Estimates from a network trained on simulations for known or invented materials (not first-principles results).

compound	space group	case	method	remark	result
trigonal niobium nickel silicide (NbNi₁₅Si₂₄)	P3m1	(0001)-oriented surface	ML-DFT-PBEsol	-	surface energy 1.59 J/m²
monoclinic tungsten copper silicide (WCuSi₂)	Cm	-	ML-DFT-r2SCAN	-	resistivity at 300 K 27.2 μΩ cm
hexagonal Cl₆OYb₄	P6₃mc	-	ML-DFT-r2SCAN	-	static permittivity 9.9
TaMoN(001)/SrBi₂O₄(100) interface	-	-	ML-r²SCAN+rVV10 with HSE06 band edges	this method failed a lab check	electron barrier 0.16 eV
YScO₃/KTa₀.₂₅Nb₀.₇₅O₃ heterojunction, coherently strained to (001)-oriented AgNbO₃	-	-	an ML model of a dielectric-dependent hybrid + SOC	this method failed a lab check	electron barrier from the first layer into the second -3.65 eV
AlGaSb (31.25% Al)/Al₀.₂₅Ga₀.₇₅As₀.₇₅Sb₀.₂₅ heterojunction, coherently strained to (001)-oriented InP	-	-	ML-HSE06 + SOC	this method failed a lab check	hole barrier from the first layer into the second 0.53 eV
P-6m2 WC(10-10) on Amm2 La4O4Se3(110)	-	-	ML-r²SCAN+rVV10 with HSE06 band edges	this method failed a lab check	electron barrier 0.96 eV
ZnSiO₃(110)/WSe₂(0001) interface	-	-	ML-r²SCAN+rVV10 with HSE06 band edges	-	valence offset (film less substrate) -3.74 eV
orthorhombic ordered Mg₀.₈Cd₀.₂Se	Cmc2₁	point defect Se_Cd, in the growth that favours it most	ML-r²SCAN+rVV10 with HSE06 band edges	further charges may be stable	formation energy with Fermi level in mid gap 1.63 eV
Ni₅Ge₃(001)/CaF₂(110) interface	-	-	ML-r²SCAN+rVV10 with HSE06 band edges	this method failed a lab check	electron barrier 3.68 eV
Ba2FePSe4	P21/c	-	ML-r²SCAN+rVV10	-	shear modulus 17.8 GPa
monoclinic barium tin oxide (BaSn₂O₅)	C2	-	ML-DFT-HSE06	without LO-TO splitting	top optical phonon 762 cm⁻¹